Calculated results with some random noise added

Compound	Space group	System	Functional	Remark	Result
α-quartz SiO2	P3221	Ge on Si's site next to interstitial O	approximate HSE06	-	binding energy (positive if they attract) (Fermi level at mid-gap) -0.37 eV
HfZrO₄ (HZO)	Pc, No. 7	N on the O site next to Ta on the Hf site, ordered alloy	approximate HSE06	-	binding energy (positive if they attract) (N_O(-1) + Ta_Hf(0) → N_O–Ta_Hf(-1)) 0.21 eV
baddeleyite (zirconium dioxide)	-	Hf on the Zr site next to Mg on the Zr site	approximate HSE06	-	binding energy (positive if they attract) (between neutral defects) 0.21 eV
GaN (gallium(III) nitride)	-	B on the Ga site next to C on the Ga site	approximate HSE06	-	binding energy (positive if they attract) (between neutral defects) 0.17 eV
zircon-type ZrSiO₄	-	Al on the Si site next to N on the O site	approximate HSE06	the host may rearrange around Al_Si–N_O(+2)	binding energy (positive if they attract) (Al_Si(-1) + N_O(+3) → Al_Si–N_O(+2)) 3.26 eV
Ge (germanium)	-	N–vacancy pair	approximate HSE06	-	transition level above valence band (0/-1) -0.02 eV
InGaZnO4	P2/m	Li on Zn's site next to Sn on Ga's site, an ordered alloy	approximate HSE06	-	binding energy (positive if they attract) (Li_Zn(0) + Sn_Ga(+1) → Li_Zn–Sn_Ga(+1)) -0.22 eV
beta-Ga2O3	C2/m	S on O's site next to interstitial H	approximate HSE06	-	binding energy (positive if they attract) (S_O(+2) + H_i(+1) → S_O–H_i(+3)) -0.51 eV
polar orthorhombic hafnia	-	interstitial Ni (Niᵢ) diffusion, net charge 0	approximate HSE06	-	migration barrier (along [0 0 1]) 1.25 eV
4H-silicon carbide	-	Mg on the Si site next to a Si vacancy	approximate HSE06	Mg_Si–v_Si(-1) can rearrange into a lower defect; the host may rearrange around Mg_Si–v_Si(-1); Mg_Si–v_Si(-2) can rearrange into a lower defect; Mg_Si–v_Si can rearrange into a lower defect	transition level above valence band (-1/-2) 1.83 eV
zinc-blende boron arsenide	-	interstitial Co (Coᵢ) diffusion, net charge 0, unpaired electrons: 1	approximate r2SCAN	-	migration barrier (in all three dimensions) 1.28 eV
AlN (aluminum nitride)	-	Mg on the Al site next to Mg on the Al site	approximate HSE06	-	binding energy (positive if they attract) (Mg_Al(-1) + Mg_Al(-1) → Mg_Al–Mg_Al(-2)) -0.91 eV